Estimates, from a fitted model

For each compound: ML-estimated Debye θ [kelvin]; ML-estimated thermal conductivity [W/(m K)]; ML-estimated heat of formation [eV/at.]
CsSn2Sb2 = 160, 5.0, -0.31
SbSe0.93Te1.07 = 160, 1.01, -0.14
SrCdSi3 [I4mm] = 340, 22.9, -0.21
Hf0.54Zr0.46B2 = 790, 115, -1.10
CeCo3SnPt16 = 250, 16.0, -0.33
Sn0.73In0.27Te [Fm-3m] = 190, 4.20, -0.31
Co2Ag3BiO6 = 260, 2.25, -0.89
W4Cr2Bi8 [R-3] = 160, 1.28, 0.15
Mg2Fe3Sn4Se10 = 220, 0.88, -0.62
TiZrMn = 330, 10.2, -0.16
TaRu0.246Fe0.984Te3 = 180, 1.58, -0.33
LaPt1.77Ge2.23 = 240, 11.3, -0.94
Er2Si5Ir3 = 320, 9.0, -0.95
O13Eu = 230, 1.75, -0.46
Co2Ir3 = 400, 69, 0.01
OsSi2 = 490, 19.9, -0.39
DyB2Os2C = 370, 19.7, -0.44
Er12Fe1.2P3.8 = 240, 1.25, -0.81
CeAgO2 [P21/c] = 270, 3.06, -2.48
Mg1.97Li0.03Ge0.6Sn0.4 = 410, 3.52, -0.33
Sb2FePt = 270, 11.7, -0.31
Nb3O = 400, 16.9, -1.08
Nb3.2Pt0.8 = 340, 15.8, -0.32
Sm2N3 = 360, 3.59, -1.32
YZnPO0.96F0.04 = 410, 4.00, -2.14
Ti0.0072Ir0.58Rh0.3528Se2 [Pa-3] = 240, 3.06, -0.44
CoSb2F12 = 260, 2.02, -2.34
Dy0.06La0.94Rh2As2 = 300, 11.1, -1.00
YTi1.9Pd0.1Ga4 = 370, 14.6, -0.58
Mo5P0.8B2.2 = 500, 24.6, -0.41
BaPt2P2 = 250, 13.6, -0.93
Ba3Mg3Cr5Si3O24 = 440, 2.65, -2.71